{"formula": "amorphous Hf60Zr31Ta6Si3 oxide", "xc": "ML-r2SCAN+rVV10", "remark": "a learned potential made the glass", "dens. [g/cm³]": 7.99}